Rough figures, taken from calculations and perturbed at random.

In approximate r²SCAN, the E(solute at interface) − E(solute in bulk AlN) associated with B replacing Al or Ga at the interface of AlN grown on GaN(0001) (0.71 x 10^14 cm^-2) is about -0.52 eV.
We report the approximate HSE pair binding energy (isolated defects minus complex) for neutral pair from neutral constituents for a substitutional B impurity at the Si site neighboring a substitutional As impurity at the Si site in alpha-quartz silicon dioxide as 4.12 eV.
For Be migration by the interstitial mechanism in Al2O3 (C2/m, θ-phase, charge +2), we find the approximate r²SCAN upper bound on the migration barrier in the (2 0 -1) plane to be about 1.35 eV.
The short answer is that the approximate r²SCAN+rVV10 with HSE06 band edges conduction band discontinuity ΔEc (positive if higher in ZnAl2Te4) for I-4 ZnAl2Te4(100) on F-43m ZnTe(100) is -0.6 eV.
Modelling an In vacancy neighboring a Ga antisite on the Zn site in monoclinic IGZO (P2/m, ordered alloy structure) (remark: Ga_Zn–v_In(0) can rearrange into a lower defect; Ga_Zn–v_In can rearrange into a lower defect; the host may rearrange around v_In(0)) with approximate HSE, one finds that the pair binding energy (isolated defects minus complex) for neutral pair from neutral constituents is 1.5 eV.
As for the 2D heterostructure PtTeS/CdPSe3, the conduction band discontinuity ΔEc (positive if higher in PtTeS) with approximate r²SCAN+rVV10 with HSE06 band edges comes out at about -0.42 eV.
For a system consisting of the MgGeN2 (010)/AlGa3N4 (010) [wurtzite (11-20)] heterointerface, the approximate r²SCAN+rVV10 with HSE06 band edges conduction band discontinuity ΔEc (positive if higher in MgGeN2) is about 0.00 eV.
Q: What is the approximate r²SCAN+rVV10 work of separation (WoS) for Hf5Te4 (100) deposited on tetragonal PbTiO3 (100) (remark: this method failed a lab check: work of separation)? A: 0.71 J/m2.
The approximate HSE value of the transition level ε(0/2+) measured from the VBM for an In vacancy neighboring a substitutional O impurity at the P site in indium(III) phosphide (remark: O_P–v_In(+2) can rearrange into a lower defect; O_P–v_In can rearrange into a lower defect; the host may rearrange around O_P–v_In(+2)) is about -0.1 eV.
